Surrogate-model predictions

Interstitial vanadium diffusion in diamond-cubic Si (space group Fd-3m) (-1 charge state) was studied in ML-predicted DFT (r2SCAN), where its migration barrier equals 1.44 eV.
Within estimated hybrid DFT (HSE06), a Cd–H defect pair (Cd_Zr–H_i) in monoclinic ZrO2 (space group P2_1/c) is found to have a binding energy (positive if they attract) (between neutral defects) of 4.56 eV.
Within surrogate hybrid DFT (HSE06), a Sn–Co defect pair (Sn_Mg–Co_i) in rock-salt MgO (remark: shallow levels aren't counted) is found to have a transition level above valence band (+1/0) of 5.23 eV.
A B–N defect pair (B_In–N_O) in bixbyite In2O3 was studied in ML-predicted hybrid DFT (HSE06) (remark: shallow levels aren't counted), where its transition level below conduction band (+5/+4) equals 2 eV.
Y on Zr's site next to Zr on Hf's site in HfZrO4 (space group Pc) (an ordered alloy) was studied in surrogate hybrid DFT (HSE06) (remark: shallow levels aren't counted), where its transition level below conduction band (0/-1) equals 4.98 eV.
Within ML-estimated hybrid DFT (HSE06), a Li–Hf defect pair (Li_Hf–Hf_i) in monoclinic HfO2 is found to have a binding energy (positive if they attract) (Li_Hf(-1) + Hf_i(+4) → Li_Hf–Hf_i(+3)) of 2.87 eV.
Within ML-estimated hybrid DFT (HSE06), Nb on Zn's site next to S on O's site in wurtzite ZnO (space group P63mc) is found to have a binding energy (positive if they attract) (Nb_Zn(+2) + S_O(0) → Nb_Zn–S_O(+2)) of -0.03 eV.
A Sr–Zn defect pair (Sr_Ga–Zn_Ga) in beta-Ga2O3 was studied in surrogate hybrid DFT (HSE06), where its binding energy (positive if they attract) (Sr_Ga(0) + Zn_Ga(+1) → Sr_Ga–Zn_Ga(+1)) equals 0.56 eV.
A Ga–O defect pair (Ga_W–O_S) in 2H-WS2 (space group P6_3/mmc) was studied in surrogate hybrid DFT (HSE06), where its binding energy (positive if they attract) (Ga_W(-2) + O_S(0) → Ga_W–O_S(-2)) equals 0.24 eV.
Bi on C's site next to Zr on C's site in C (space group Fd-3m) was studied in ML-predicted hybrid DFT (HSE06), where its binding energy (positive if they attract) (Bi_C(-1) + Zr_C(0) → Bi_C–Zr_C(-1)) equals 0.89 eV.
Cu on C's site next to O on C's site in 4H-SiC (space group P63mc) was studied in ML-hybrid DFT (HSE06) (remark: shallow levels aren't counted), where its transition level above valence band (0/-1) equals 1.9 eV.
A F–H defect pair (F_i–H_i) in cubic ZnSe was studied in surrogate hybrid DFT (HSE06), where its binding energy (positive if they attract) (Fermi level at the conduction band's bottom) equals -0.26 eV.
Within estimated hybrid DFT (HSE06), a Mg–Sc defect pair (Mg_Si–Sc_Si) in β-Si3N4 is found to have a binding energy (positive if they attract) (between neutral defects) of 0.87 eV.
Re on W's site next to Ti on W's site in 2H-WSe2 (space group P63/mmc) was studied in ML-hybrid DFT (HSE06), where its binding energy (positive if they attract) (Fermi level at mid-gap) equals 0.81 eV.
Within ML-estimated hybrid DFT (HSE06), a C–Ge defect pair (C_As–Ge_Ga) in zinc-blende GaAs (space group F-43m) is found to have a binding energy (positive if they attract) (Fermi level at mid-gap) of 0.34 eV.
Cu on Si's site next to Mg on Si's site in alpha-quartz SiO2 (space group P3221) was studied in ML-hybrid DFT (HSE06), where its binding energy (positive if they attract) (Cu_Si(-3) + Mg_Si(-2) → Cu_Si–Mg_Si(-5)) equals -3.03 eV.